{"formula": "Mg₈Zr₁₁Sc₁₁", "sg": "Fm3̄m, cubic", "case": "Zr diffusion via vacancies, path: the easiest", "xc": "ML-r2SCAN on a learned potential's paths", "Em [eV]": 1.03}